# Machine-learning estimates for materials that may not exist

Task: estimate the ML-r²SCAN+rVV10 result for melt-quenched amorphous Ti–Al–O (28.8 at.% Ti, 5.5 at.% Al and 65.8 at.% O) (remark: a learned potential made the glass).
Answer: Young's modulus 130 GPa

Task: estimate the ML-r²SCAN+rVV10 result for melt-quenched amorphous GeAsSeS (atomic ratio Ge:As:Se:S = 3:22:51:24) (remark: a learned potential made the glass).
Answer: Young's modulus 12.9 GPa

Q: What does ML-r²SCAN+rVV10 give for amorphous Sb38Ge32In30 oxide (remark: a learned potential made the glass)?
A: The Young's modulus is 85 GPa.

Task: estimate the ML-r²SCAN+rVV10 result for amorphous Mg43Hf29Al24Ti4 oxide (remark: a learned potential made the glass).
Answer: Young's modulus 138 GPa

Task: estimate the ML-r²SCAN+rVV10 result for amorphous Ge55Si14Te28Se3 (remark: a learned potential made the glass).
Answer: Young's modulus 48.9 GPa

Task: estimate the ML-r²SCAN+rVV10 result for melt-quenched amorphous B–Si–Ta–O (14.4 at.% B, 11 at.% Si, 8.9 at.% Ta and 65.8 at.% O) (remark: a learned potential made the glass).
Answer: Young's modulus 53 GPa

Q: What does ML-r²SCAN+rVV10 give for melt-quenched amorphous Ti–W–La–O (28.1 at.% Ti, 2.9 at.% W, 1.6 at.% La and 67.4 at.% O) (remark: a learned potential made the glass)?
A: The Young's modulus is 109 GPa.

Q: What does ML-r²SCAN+rVV10 give for melt-quenched amorphous Si–Zr–O (24.7 at.% Si, 8.7 at.% Zr and 66.7 at.% O) (remark: a learned potential made the glass)?
A: The Young's modulus is 68 GPa.

Q: What does ML-r²SCAN give for a-CoHfWMg (atomic ratio Co:Hf:W:Mg = 77:14:6:3) (remark: a learned potential made the glass; the modulus is about 15% above a fully relaxed glass's)?
A: The Young's modulus is 148 GPa.

Q: What does ML-r²SCAN+rVV10 give for amorphous Sb52Sn30Si18 oxide (remark: a learned potential made the glass)?
A: The Young's modulus is 84 GPa.

Q: What does ML-r²SCAN+rVV10 give for melt-quenched amorphous Zn–In–Ga–O (26.8 at.% Zn, 12.2 at.% In, 6.3 at.% Ga and 54.6 at.% O) (remark: a learned potential made the glass)?
A: The Young's modulus is 98 GPa.

Q: What does ML-r²SCAN+rVV10 give for amorphous Si60Sc40 oxynitride with 45% N (remark: a learned potential made the glass)?
A: The Young's modulus is 141 GPa.

Task: estimate the ML-r²SCAN+rVV10 result for melt-quenched amorphous Si–Y–Ba–O (25.2 at.% Si, 7.8 at.% Y, 2.5 at.% Ba and 64.5 at.% O) (remark: a learned potential made the glass).
Answer: Young's modulus 71 GPa

Task: estimate the ML-r²SCAN+rVV10 result for amorphous In54Sn31Ga15 oxide (remark: a learned potential made the glass).
Answer: Young's modulus 116 GPa

Q: What does ML-r²SCAN+rVV10 give for amorphous Ge13Si12Te75 (remark: a learned potential made the glass)?
A: The Young's modulus is 18.6 GPa.

Task: estimate the ML-r²SCAN+rVV10 result for amorphous Sn48P41Pd11 oxide (remark: a learned potential made the glass).
Answer: Young's modulus 75 GPa

Task: estimate the ML-r²SCAN+rVV10 result for melt-quenched amorphous TiSiS (atomic ratio Ti:Si:S = 26:18:56) (remark: a learned potential made the glass).
Answer: Young's modulus 42.7 GPa

Task: estimate the ML-r²SCAN+rVV10 result for amorphous Zn71Hf26Mo3 oxide (remark: a learned potential made the glass).
Answer: Young's modulus 103 GPa

Q: What does ML-r²SCAN give for a-NiCuSi (atomic ratio Ni:Cu:Si = 61:31:8) (remark: a learned potential made the glass; the modulus is about 15% above a fully relaxed glass's)?
A: The Young's modulus is 111 GPa.

Q: What does ML-r²SCAN+rVV10 give for melt-quenched amorphous Ge–Nb–Al–O (15.6 at.% Ge, 14.3 at.% Nb, 1.2 at.% Al and 68.8 at.% O) (remark: a learned potential made the glass)?
A: The Young's modulus is 55 GPa.

Q: What does ML-r²SCAN give for a-ZrW (atomic ratio Zr:W = 66:34) (remark: a learned potential made the glass; the modulus is about 15% above a fully relaxed glass's)?
A: The Young's modulus is 87 GPa.

Task: estimate the ML-r²SCAN+rVV10 result for melt-quenched amorphous GeSiSbTe (atomic ratio Ge:Si:Sb:Te = 6:33:5:56) (remark: a learned potential made the glass).
Answer: Young's modulus 21.5 GPa

Task: estimate the ML-r²SCAN+rVV10 result for amorphous Fe94Si6 oxide (remark: a learned potential made the glass).
Answer: Young's modulus 99 GPa

Task: estimate the ML-r²SCAN+rVV10 result for melt-quenched amorphous Si–Zn–Ta–O (19.1 at.% Si, 11.2 at.% Zn, 5.8 at.% Ta and 63.9 at.% O) (remark: a learned potential made the glass).
Answer: Young's modulus 69 GPa

Task: estimate the ML-r²SCAN+rVV10 result for melt-quenched amorphous BC:H (9 at.% B, 56 at.% C and 35 at.% H, ρ = 2.814 g/cm³) (remark: a learned potential made the glass).
Answer: Young's modulus 537 GPa

Q: What does ML-r²SCAN+rVV10 give for melt-quenched amorphous Si:H (54 at.% Si and 46 at.% H, ρ = 3.189 g/cm³) (remark: a learned potential made the glass)?
A: The Young's modulus is 209 GPa.

Q: What does ML-r²SCAN+rVV10 give for melt-quenched amorphous GeSbSe (atomic ratio Ge:Sb:Se = 4:13:83) (remark: a learned potential made the glass)?
A: The Young's modulus is 14.3 GPa.

Task: estimate the ML-r²SCAN+rVV10 result for amorphous C51H33Hf16 at 2.519 g/cm³ (remark: a learned potential made the glass).
Answer: Young's modulus 277 GPa

Task: estimate the ML-r²SCAN+rVV10 result for melt-quenched amorphous Zr–Hf–Sc–O (21 at.% Zr, 9.5 at.% Hf, 3.4 at.% Sc and 66.1 at.% O) (remark: a learned potential made the glass).
Answer: Young's modulus 142 GPa

Task: estimate the ML-r²SCAN+rVV10 result for melt-quenched amorphous MgPSe (atomic ratio Mg:P:Se = 34:7:59) (remark: a learned potential made the glass).
Answer: Young's modulus 36.2 GPa

Q: What does ML-r²SCAN+rVV10 give for melt-quenched amorphous Ga–Ta–O (35.7 at.% Ga, 3.1 at.% Ta and 61.2 at.% O) (remark: a learned potential made the glass)?
A: The Young's modulus is 113 GPa.

Q: What does ML-r²SCAN+rVV10 give for melt-quenched amorphous NbGeAs (atomic ratio Nb:Ge:As = 45:26:29) (remark: a learned potential made the glass)?
A: The Young's modulus is 106 GPa.